Estimates, from a fitted model

For each compound: ML-estimated bandgap [eV]; ML-estimated total thermal conductivity [W/(cm K)]
Rb2ZrCu2S4 | 2.3 0.0107
O21P2Pb4Se6 | 4.3 0.0097
BAg20BrF14 | 2.1 0.00443
YFeAsO | 0.32 0.0398
Nb2Ni2O7 | 2.6 0.0309
V4Al2O13 | 2.8 0.0500
In0.9Ni0.1TaSe4 | 0.9 0.0135
Cs2SnCl5.59Br0.41 | 4.3 0.0066